Rough figures, taken from calculations and perturbed at random.

Next is a TiCu₂Al contact to CdSe (0001) (remark: this method failed its lab check), where approximate r2SCAN with HSE06 band edges puts the φ_Bp at 1.9 eV.
For FeP₂ (001) (Pnnm) contacted by Cu₂GeTe₃ (121) (Imm2) (remark: this method failed a lab check: a barrier's change between two metals on one substrate), the φ_Bp at the approximate r2SCAN+rVV10 with HSE06 band edges level of theory is about 0.76 eV.
Approximate r2SCAN with HSE06 band edges | an ErSi contact to InGaAs₂ (001) (remark: this method failed a lab check: a barrier's change between two contacts on one III–V crystal; this method failed a lab check: a barrier's change between two nitrides or other such compounds on Si or Ge; 4f levels left out) | φ_Bp | about 0.95 eV
At the approximate r2SCAN with HSE06 band edges level, the φ_Bp for Hf5Si3 on Si(001), with segregated In (remark: this method failed its lab check) is about 0.71 eV.
Question: For a ScIn₃ contact to O-terminated diamond (110) (remark: this method failed its lab check), what is the φ_Bp in approximate r2SCAN with HSE06 band edges? Answer: about 0.6 eV.
The φ_Bp that approximate r2SCAN+rVV10 with HSE06 band edges assigns to MgSiAs₂ (101) (I4̄2d) contacted by Co₂FeGa (110) (Fm3̄m) (remark: this method failed a lab check: a barrier's change between two metals on one substrate) is 0.99 eV.
Note on a TiP contact to 6H-SiC (0001) (remark: this method failed its lab check): φ_Bp with approximate r2SCAN with HSE06 band edges is about 1.93 eV.
When YAs on CdTe(001) (remark: this method failed a lab check: a barrier's change between two contacts on one III–V crystal; this method failed a lab check: a barrier's change between two nitrides or other such compounds on Si or Ge) is treated with approximate r2SCAN with HSE06 band edges, the φ_Bp is about 0.5 eV.
We consider monolayer WS2 on NbS2 (remark: this method failed a lab check: a barrier's change between two contacts, against spectra), for which the approximate r2SCAN+rVV10 with HSE06 band edges φ_Bp is about 0.29 eV.
Using approximate r2SCAN with HSE06 band edges, we find that the φ_Bp for InMo on amorphous Al2O3 (remark: a learned potential made the glass; doubtful) is about 4.7 eV.
The approximate r2SCAN with HSE06 band edges prediction for the φ_Bp of amorphous HfO₂ covered by BaHf (remark: a learned potential made the glass; doubtful) is about 4.7 eV.
For Si₂N₂O (110) (Cmc2₁) contacted by SrPd₅ (112̄1) (P6/mmm) (remark: this method failed a lab check: a barrier's change between two metals on one substrate), the approximate r2SCAN+rVV10 with HSE06 band edges φ_Bp is 2.84 eV.
Note on a PdIn contact to diamond (001) (remark: this method failed its lab check): φ_Bp with approximate r2SCAN with HSE06 band edges is 1.33 eV.
